ML estimates for real and hypothetical materials:

According to ML-DFT (r2SCAN), Hf15SiO32 in No. 121 has a bulk modulus of 209 GPa.
According to ML-DFT (r2SCAN), YScZn2 in P4/mmm has a formation energy of -0.4 eV/atom.
According to ML-DFT (r2SCAN), Zr2HfRb6Cl18 in No. 187 (at 300 K) has an isotopically pure lattice thermal conductivity of 0.4 W/(m K).
According to an ML model of a dielectric-dependent hybrid + SOC, the YxBi1−xGaO3 (x = 0.5)–La0.5Bi0.5In0.5Y0.5O3 heterointerface, (001) orientation, at the in-plane lattice constant of Sr0.5Pb0.5Zr0.5Sn0.5O3 (remark: this method failed a lab check) has an electron barrier from the first layer into the second of 0.2 eV.